# Estimates from a network trained on simulations for possibly hypothetical materials (not first-principles results)

We ran ML-DFT (r2SCAN) on amorphous As75Ta25 oxide (remark: a learned potential made the glass) and found that its form. energy is -2.13 eV/atom. When glassy Si₁₈.₂Y₁₄.₄Sc₆.₂O₄₉N₁₂.₂ is calculated with ML-DFT (r2SCAN) (remark: a learned potential made the glass), the form. energy is -2.98 eV/atom. We ran ML-r2SCAN+D3 on glassy GeAsS (atomic ratio Ge:As:S = 12:10:78) (remark: a learned potential made the glass) and found that its form. energy is -0.08 eV/atom. We ran ML-DFT (r2SCAN) on glassy La₂₂.₁Si₁₈.₈O₃₅.₄N₂₃.₆ (remark: a learned potential made the glass) and found that its form. energy is -2.57 eV/atom. We ran ML-DFT (r2SCAN) on amorphous Si44Ta36Ti20 oxynitride with 21% N (remark: a learned potential made the glass) and found that its form. energy is -2.49 eV/atom. We ran ML-DFT (r2SCAN) on amorphous Si53Ti39Pt8 oxynitride with 29% N (remark: a learned potential made the glass) and found that its form. energy is -2.29 eV/atom. We ran ML-DFT (r2SCAN) on glassy Si₂₇.₇Sr₁₁.₉O₄₇.₂N₁₃.₃ (remark: a learned potential made the glass) and found that its form. energy is -2.61 eV/atom. We ran ML-DFT (r2SCAN) on amorphous Sb85Ta11La4 oxide (remark: a learned potential made the glass) and found that its form. energy is -1.94 eV/atom. When glassy Al₁₉.₇Si₁₄.₅La₃O₆₂.₉ is calculated with ML-DFT (r2SCAN) (remark: a learned potential made the glass), the form. energy is -3.09 eV/atom. We ran ML-DFT (r2SCAN) on glassy Si₂₂La₆.₁Ta₄.₄Sc₁.₄O₆₆.₂ (remark: a learned potential made the glass) and found that its form. energy is -3.09 eV/atom. When glassy Sr₂₇.₈Al₁₄.₁La₃.₆O₅₄.₄ is calculated with ML-DFT (r2SCAN) (remark: a learned potential made the glass), the form. energy is -3.10 eV/atom. We ran ML-DFT (r2SCAN) on amorphous Si48Ti38Mg14 oxynitride with 20% N (remark: a learned potential made the glass) and found that its form. energy is -2.55 eV/atom.